Properties predicted by machine learning (not simulated directly):

Zn7CdTe4O4 (C222), at 300 K
functional: ML-r2SCAN+U
k_L (no isotope scattering): 4.5 W m-1 K-1